ML estimates for possibly hypothetical materials (not simulated directly)

ML-DFT-r2SCAN gives ZnLi$_{2}$SiTe$_{2}$Se$_{2}$ (Fmm2) a hole–LO-phonon Fröhlich coupling α$_{h}$ of 1.00.

ML-r2SCAN+rVV10 and r2SCAN predicts that PdSrS$_{2}$ (Cmcm) has a hole–LO-phonon Fröhlich coupling α$_{h}$ of 2.77.